Machine-learning estimates, not calculations

4H-SiC (space group P63mc), nearest-neighbour configuration of Be at an interstitial site and As at a site normally held by Si by estimated HSE06 => binding energy (Fermi level at the valence band's top) -1.09 eV
SiGe, ordered as zinc blende (the real alloy is random), Pd interstitial in the +2 charge state by ML-estimated r2SCAN => hopping barrier for long-range diffusion 0.66 eV
CuAu-type InGaAs2, nearest-neighbour pair of a single Fe atom replacing In and substitutional Zn on the Ga site, an ordered alloy by ML-HSE06 => equilibrium binding energy at mid-gap 0.02 eV
c-Si, nearest-neighbour configuration of the N_i defect and an extra Co atom between lattice sites by surrogate HSE06 => Fermi-level-dependent binding energy at the valence band's top 0.39 eV
bulk hexagonal BN, C on B's site next to F on N's site by ML-estimated HSE06 (remark: shallow levels aren't counted) => +2/+1 thermodynamic level (from VBM) 0.92 eV
rhombohedral LaAlO3, Ga_La-Sn_La pair by surrogate HSE06 (remark: shallow levels aren't counted) => E(+3/+2) − E_VBM 0.08 eV
Al2O3 (space group R-3c), germanium migration by the interstitial mechanism, corundum, charge +2 by ML-estimated HSE06 => rate-limiting migration barrier 2.48 eV
rutile GeO2, sodium atom at an interstitial site beside a germanium vacancy by ML-predicted HSE06 => binding energy with pair and constituents neutral 4.05 eV
rock-salt MgO, Mn_Mg-Na_Mg complex by ML-predicted HSE06 => neutral complex dissociation energy 2.62 eV
zinc-blende InP, interstitial H next to interstitial Ni by estimated HSE06 => binding energy (positive if they attract) (H_i(+1) + Ni_i(0) → H_i–Ni_i(+1)) 0.34 eV
wurtzite GaN, P on Ga's site next to interstitial Li by ML-HSE06 => Fermi-level-dependent binding energy at the conduction band's bottom 0.58 eV
wurtzite ZnO (space group P63mc), Te substituting for O in the first coordination shell of substitutional Be on the Zn site by ML-predicted HSE06 => binding energy (Fermi level at the valence band's top) 1.17 eV
2H-MoS2, C at an interstitial site directly beside an interstitial Cu atom by estimated HSE06 => binding energy with the Fermi level at the conduction band's bottom 1.39 eV
YF3, -1 state of diffusing Br interstitials, orthorhombic by ML-r2SCAN => long-range migration barrier 0.92 eV
2H-WS2, nearest-neighbour configuration of Se occupying one S site and a vacant W site by ML-HSE06 => energy released by the reaction Se_S(0) + v_W(-1) → Se_S–v_W(-1) 0.19 eV
ZrSiO4, interstitial S, q = 0, zircon-type by ML-estimated HSE06 => migration barrier 0.43 eV
TiO2 (space group I41/amd), -6 state of Ca(Ti) diffusing via V(Ti), anatase by ML-estimated r2SCAN => diffusion barrier 2.16 eV
hexagonal La2O3 (space group P-3m1), complex of Sb on the La site and a H interstitial by ML-predicted HSE06 (remark: shallow levels aren't counted) => ε(+1/-1) − E_V 3.34 eV
beta-Si3N4, Na on the Si site next to an extra, interstitial Fe atom by ML-estimated HSE06 (remark: shallow levels aren't counted) => position of the -1/-2 level above the VBM 2.44 eV
CaF2, Ge interstitial, q = 0, fluorite-type by estimated HSE06 => migration barrier 0.89 eV
fluorite CeO2, C atom at an interstitial site beside Mo at a Ce site by ML-estimated HSE06 => charge-conserving binding energy for Mo_Ce(0) + C_i(0) → Mo_Ce–C_i(0) 1.66 eV
GaAs (space group F-43m), C migration by the interstitial mechanism, zinc-blende, charge -1 by ML-HSE06 => hopping barrier for long-range diffusion 1 eV
α-quartz SiO2, Te occupying one O site next to a single As atom replacing Si by surrogate HSE06 => energy lowering upon pairing, As_Si(+1) + Te_O(0) → As_Si–Te_O(+1) 1.39 eV
zinc-blende GaP, F on P's site next to Na on Ga's site by surrogate HSE06 (remark: shallow levels aren't counted) => transition level below conduction band (-1/-2) 0.48 eV